ML estimates for known or invented materials (not calculations).

ML-r2SCAN run on strontium platinum oxide Sr5Pt2O10 (#20) (remark: without LO-TO splitting) finished: top zone-centre optical mode = 680 cm^-1
ML-HSE06 run on ReI4 (P2/c) finished: ε_inf = 6.62
ML-r2SCAN run on bismuth platinum fluoride BiPtF (#11) finished: ΔH_f = -1.12 eV/atom
ML-r2SCAN run on Y-Ni-Ga-Sn compound Y3NiGa3Sn2 (#189) finished: modulus of rigidity (G) = 36.4 GPa